an Y2In contact on silicon(110), with segregated Sb was studied in ML-r2SCAN with HSE06 band edges (remark: this method failed a lab check), where its n-type Schottky barrier equals 0.31 eV.

Within ML-DD-r2SCANH with spin-orbit coupling, cubic BiTmSe (space group P2_13) (remark: 4f levels left out) is found to have a predicted band gap Eg of 0.75 eV.